{"formula": "cubic intermetallic MnNiPdAl", "sg": "F-43m", "xc": "ML-r²SCAN", "absorption of a small sphere in water (700 to 1350 nm) [μm²/μm³]": 8.36}